These calculated values have been blurred a little, so none is exact.

The approximate HSE06 ε(3−/2−) − Ev for substitutional F on the O site adjacent to substitutional Zr on the Al site in alpha-alumina (remark: some electrons of F_O–Zr_Al(-3) may be the host's own) is 7.96 eV.
Within approximate r²SCAN, the ε(0/+) − Ev for a Ga-on-As antisite adjacent to substitutional N on the As site in cubic gallium arsenide comes to about -0.24 eV.
We report the approximate HSE06 ε(0/2+) − Ev for interstitial H adjacent to interstitial H in ordered Hf₀.₅Zr₀.₅O₂ (Pc, modeled as an ordered alloy) as about 4.24 eV.
Within the approximate r²SCAN approximation, the ε(−/0) − Ev for interstitial F in monoclinic hafnium oxide (remark: the host may rearrange around F_i(0); F_i can rearrange into a lower defect) takes the value 0.67 eV.
For substitutional Li on the Ga site in wurtzite gallium nitride (P6₃mc), the ε(−/0) − Ev expected from approximate r²SCAN is 0.13 eV.
We consider substitutional N on the O site adjacent to an O-site vacancy in IGZO (P2/m, modeled as an ordered alloy) (remark: the host may rearrange around N_O–v_O(+4); N_O–v_O(+4) may not be converged), for which the approximate HSE06 ε(2+/4+) − Ev is about 0.7 eV.
For reference, the approximate PBE0 ε(3−/2−) − Ev for substitutional C on the Al site adjacent to substitutional N on the O site in corundum (alumina) is 7.4 eV.
What does approximate HSE06 give for the ε(2−/0) − Ev of substitutional Y on the Hf site adjacent to substitutional Y on the Zr site in ordered Hf₀.₅Zr₀.₅O₂ (Pc, modeled as an ordered alloy)? 0.74 eV.
The approximate r²SCAN ε(−/0) − Ev for substitutional Mg on the Al site adjacent to substitutional Mg on the Al site in w-aluminum nitride is about 0.39 eV.
Estimated ε(+/3+) − Ev for substitutional C on the O site adjacent to substitutional Y on the Hf site in o-hafnium oxide (Pca2₁) (remark: the host may rearrange around C_O–Y_Hf(+3)) (approximate PBE0): about 3.61 eV.
The approximate PBE0 result for the ε(0/+) − Ev of substitutional B on the Si site in α-quartz silica (P3₂21) is about 0.63 eV.
In the case of substitutional N on the O site adjacent to interstitial Cu in low quartz (silica) (remark: the host may rearrange around N_O–Cu_i(-2)), the ε(2−/0) − Ev from approximate PBE0 is about 7.70 eV.
For reference, the approximate HSE06 ε(−/+) − Ev for interstitial H in zincblende indium phosphide (F-43m) is about 1.6 eV.
The approximate PBE0 prediction for the ε(3+/5+) − Ev of substitutional C on the O site adjacent to substitutional Lu on the Hf site in monoclinic hafnium oxide (remark: the host may rearrange around C_O–Lu_Hf(+5); C_O–Lu_Hf(+5) may not be converged) is 2.7 eV.
If approximate HSE06 is used for substitutional Li on the Al site adjacent to a N-site vacancy in 2H-aluminum nitride, the resulting ε(+/2+) − Ev is 0.74 eV.
